# Estimates from a network trained on simulations for possibly hypothetical materials (not calculations)

formula  space group  functional  cohesive energy per atom [eV atom⁻¹]
FeNb₄V  P2/m  ML-r²SCAN  5.82